Predictions of a model fitted to DFT for known or invented materials.

Crystal, Space group, Method, Result
Rb2Mo2O7, No. 2, ML-r2SCAN meta-GGA, static permittivity 8
Na2CdAsH, Imm2, ML-r2SCAN+rVV10, energy of formation -0.4 eV per atom